A fitted model's guesses for known or invented materials.

[an ML model of a dielectric-dependent hybrid + SOC] β-Ga1.5In0.5O3/β-In0.25Al0.75GaO3 on β-Ga2O3(001) (remark: this method failed a lab check): barrier height for electrons going from β-In0.5Ga1.5O3 to β-Al0.75In0.25GaO3 = 0.78 eV
[an ML model of a dielectric-dependent hybrid + SOC] Pb0.5Sr0.5HfO3/BaTi0.25Hf0.75O3 on BaSnO3(001) (remark: this method failed a lab check): barrier height for electrons going from Sr0.5Pb0.5HfO3 to BaHf0.75Ti0.25O3 = -0.86 eV
[an ML model of a dielectric-dependent hybrid + SOC] NaSb0.75Ta0.25O3/SrTi0.75Zr0.25O3 on PbTi0.5Ge0.5O3(001) (remark: this method failed a lab check): barrier height for electrons going from NaTa0.25Sb0.75O3 to SrZr0.25Ti0.75O3 = 0.13 eV
[an ML model of a dielectric-dependent hybrid + SOC] BaTiO3/Ca0.5Ba0.5TiO3 on Ca0.5Pb0.5Zr0.5Ge0.5O3(001) (remark: this method failed a lab check): barrier height for electrons going from BaTiO3 to Ba0.5Ca0.5TiO3 = 0.03 eV
[an ML model of a dielectric-dependent hybrid + SOC] LaGaO3/Sr0.5Pb0.5Sn0.75Ti0.25O3 on KTaO3(001) (remark: this method failed a lab check): barrier height for electrons going from LaGaO3 to Sr0.5Pb0.5Sn0.75Ti0.25O3 = -0.80 eV
[an ML model of a dielectric-dependent hybrid + SOC] Ca0.5Pb0.5Zr0.5Hf0.5O3/KNb0.25Sb0.75O3 on NaSbO3(001) (remark: this method failed a lab check): barrier height for electrons going from Ca0.5Pb0.5Zr0.5Hf0.5O3 to KNb0.25Sb0.75O3 = -2.32 eV
[an ML model of a dielectric-dependent hybrid + SOC] β-Ga1.75In0.25O3/β-AlGa0.5In0.5O3 on β-Al0.75Ga1.25O3(001) (remark: this method failed a lab check): barrier height for electrons going from β-In0.25Ga1.75O3 to β-AlIn0.5Ga0.5O3 = 0.26 eV
[an ML model of a dielectric-dependent hybrid + SOC] YSc0.75Ga0.25O3/KSb0.5Ta0.5O3 on LSAT(001) (remark: this method failed a lab check): barrier height for electrons going from YGa0.25Sc0.75O3 to KTa0.5Sb0.5O3 = -1.76 eV
[an ML model of a dielectric-dependent hybrid + SOC] BiY0.25Al0.75O3/KTaO3 on BiSc0.75In0.25O3(001) (remark: this method failed a lab check): barrier height for electrons going from BiAl0.75Y0.25O3 to KTaO3 = 0.05 eV
[an ML model of a dielectric-dependent hybrid + SOC] Bi0.5La0.5ScO3/Pb0.5Ba0.5HfO3 on SrSnO3(001) (remark: this method failed a lab check): barrier height for electrons going from La0.5Bi0.5ScO3 to Ba0.5Pb0.5HfO3 = -0.03 eV
[an ML model of a dielectric-dependent hybrid + SOC] β-AlGa0.5In0.5O3/β-Al0.5In0.25Ga1.25O3 on β-Ga2O3(001) (remark: this method failed a lab check): barrier height for electrons going from β-AlIn0.5Ga0.5O3 to β-Al0.5In0.25Ga1.25O3 = 0.07 eV
[an ML model of a dielectric-dependent hybrid + SOC] Sr0.5Pb0.5Ti0.75Ge0.25O3/LaAlO3 on CaTiO3(001) (remark: this method failed a lab check): barrier height for electrons going from Sr0.5Pb0.5Ti0.75Ge0.25O3 to LaAlO3 = 1.83 eV
[an ML model of a dielectric-dependent hybrid + SOC] β-Al0.5Ga1.5O3/β-Al1.25Ga0.75O3 on β-Al0.25In0.25Ga1.5O3(010) (remark: this method failed a lab check): barrier height for electrons going from β-Al0.5Ga1.5O3 to β-Al1.25Ga0.75O3 = 0.79 eV
[an ML model of a dielectric-dependent hybrid + SOC] LaScO3/PbTiO3 on BiScO3(001) (remark: this method failed a lab check): barrier height for electrons going from LaScO3 to PbTiO3 = -2.76 eV
[an ML model of a dielectric-dependent hybrid + SOC] NaSbO3/Ca0.5Pb0.5Hf0.25Ge0.75O3 on KTa0.5Nb0.5O3(001) (remark: this method failed a lab check): barrier height for electrons going from NaSbO3 to Ca0.5Pb0.5Hf0.25Ge0.75O3 = 2.19 eV
[an ML model of a dielectric-dependent hybrid + SOC] SrHfO3/CaSnO3 on KSbO3(001) (remark: this method failed a lab check): barrier height for electrons going from SrHfO3 to CaSnO3 = -1.66 eV